Estimated by a model fitted to DFT

a Ti₈C₅ (0001)/SnS₂ (0001) stack was studied in ML-estimated r2SCAN+rVV10 (remark: this method failed a lab check: work of separation), where its ideal work of separation (W_sep) equals 3.98 J m-2.
Within ML-estimated r2SCAN+rVV10, a TaC (100)/CaS (100) stack (remark: this method failed a lab check: work of separation) is found to have an ideal work of separation (W_sep) of 0.63 J m-2.
an AlInP₂ (112) [zincblende (110)]/Cu₃VSe₄ (110) stack was studied in ML-estimated r2SCAN+rVV10, where its ideal work of separation (W_sep) equals 0.96 J m-2.
a rhombohedral Al₂O₃ (011̄2)/BeS (100) stack was studied in ML-estimated r2SCAN+rVV10, where its ideal work of separation (W_sep) equals 2.04 J m-2.
Within ML-estimated r2SCAN+rVV10, a MnGa (001)/tetragonal MoO₂ (001) stack is found to have an ideal work of separation (W_sep) of 2.74 J m-2.
an OsSb₂ (010)/SnS₂ (0001) stack was studied in ML-estimated r2SCAN+rVV10, where its ideal work of separation (W_sep) equals 0.29 J m-2.
a Ni₃N (0001)/PtSb (101̄1) stack was studied in ML-estimated r2SCAN+rVV10, where its ideal work of separation (W_sep) equals 2.96 J m-2.
a Mg (0001)/Ar (111) stack was studied in ML-estimated r2SCAN+rVV10 (remark: this method failed a lab check: work of separation), where its ideal work of separation (W_sep) equals 0.14 J m-2.
Within ML-estimated r2SCAN+rVV10, a Pd₂Si (101̄0)/Ir (111) stack is found to have an ideal work of separation (W_sep) of 4.03 J m-2.
Within ML-estimated r2SCAN+rVV10, Fm-3m InTe(100) on P212121 BeO2H2(001) (remark: this method failed a lab check: work of separation) is found to have an ideal work of separation (W_sep) of 0.43 J m-2.
Fm-3m Pt(111) on P213 PdGa(111) was studied in ML-estimated r2SCAN+rVV10, where its ideal work of separation (W_sep) equals 3.27 J m-2.
Within ML-estimated r2SCAN+rVV10, Pm-3m RuAl(110) on Pm-3n Nb3Sn(110) is found to have an ideal work of separation (W_sep) of 4.69 J m-2.
Within ML-estimated r2SCAN+rVV10, a Cu₃Au (111)/BaI₂ (001) stack (remark: this method failed a lab check: work of separation) is found to have an ideal work of separation (W_sep) of 0.65 J m-2.
Within ML-estimated r2SCAN+rVV10, a ThSe (100)/KMgF₃ (100) stack (remark: this method failed a lab check: work of separation) is found to have an ideal work of separation (W_sep) of 0.47 J m-2.
Within ML-estimated r2SCAN+rVV10, an Au (111)/ZnCl₂ (110) stack (remark: this method failed a lab check: work of separation) is found to have an ideal work of separation (W_sep) of 0.49 J m-2.
Within ML-estimated r2SCAN+rVV10, a LaRh₂ (100)/ZnO (112̄0) stack (remark: this method failed a lab check: work of separation) is found to have an ideal work of separation (W_sep) of 2.14 J m-2.
Within ML-estimated r2SCAN+rVV10, a Pt (110)/CaF₂ (111) stack (remark: this method failed a lab check: work of separation) is found to have an ideal work of separation (W_sep) of 0.49 J m-2.
a MnPd (101)/NiAs (101̄1) stack was studied in ML-estimated r2SCAN+rVV10, where its ideal work of separation (W_sep) equals 2.78 J m-2.
a BeTe (100)/Rb₂S (110) stack was studied in ML-estimated r2SCAN+rVV10, where its ideal work of separation (W_sep) equals 0.94 J m-2.
a bcc W (110)/ScB₂ (0001) stack was studied in ML-estimated r2SCAN+rVV10, where its ideal work of separation (W_sep) equals 6.39 J m-2.
Within ML-estimated r2SCAN+rVV10, a Cu₂GeTe₃ (010)/NaN₃ (112̄0) stack (remark: this method failed a lab check: work of separation) is found to have an ideal work of separation (W_sep) of 0.34 J m-2.
a TlInTe₂ (100)/La₂SiO₅ (010) stack was studied in ML-estimated r2SCAN+rVV10, where its ideal work of separation (W_sep) equals 0.48 J m-2.
a Si₂N₂O (110)/MgTi₂O₅ (001) stack was studied in ML-estimated r2SCAN+rVV10, where its ideal work of separation (W_sep) equals 2 J m-2.
a ZrSe₂ (0001)/hexagonal Si₃N₄ (0001) stack was studied in ML-estimated r2SCAN+rVV10, where its ideal work of separation (W_sep) equals 0.49 J m-2.
an AlN (112̄0)/SiS₂ (100) stack was studied in ML-estimated r2SCAN+rVV10, where its ideal work of separation (W_sep) equals 0.43 J m-2.
a MoP₂ (010)/RuGe (100) stack was studied in ML-estimated r2SCAN+rVV10 (remark: this method failed a lab check: work of separation), where its ideal work of separation (W_sep) equals 2.6 J m-2.
an AuSn₄ (010)/CrB (010) stack was studied in ML-estimated r2SCAN+rVV10, where its ideal work of separation (W_sep) equals 3.1 J m-2.
Within ML-estimated r2SCAN+rVV10, a tetragonal YSi₂ (001)/LiTl (100) stack is found to have an ideal work of separation (W_sep) of 1.47 J m-2.
a BiGaO₃ (001)/TiP₂S₆ (100) stack was studied in ML-estimated r2SCAN+rVV10, where its ideal work of separation (W_sep) equals 0.34 J m-2.
a Pt₆Si₅ (001)/SrSn₂As₂ (0001) stack was studied in ML-estimated r2SCAN+rVV10, where its ideal work of separation (W_sep) equals 1.55 J m-2.
I41/amd BaCu2O2(112) on Fm-3m NaBr(100) was studied in ML-estimated r2SCAN+rVV10, where its ideal work of separation (W_sep) equals 0.47 J m-2.
Within ML-estimated r2SCAN+rVV10, P63/mmc Hf(0001) on I4/mcm V5Si3(110) is found to have an ideal work of separation (W_sep) of 4.31 J m-2.